crystal; functional; remark; ΔE_f [eV/atom]
amorphous Ta-S-Zr (43 at.% S and 7 at.% Zr, balance Ta); ML-r²SCAN+rVV10; a learned potential made the glass; -0.8
amorphous boron silicon aluminum oxide (B0.49Si0.41Al0.1O1.705); ML-r²SCAN+rVV10; a learned potential made the glass; -2.8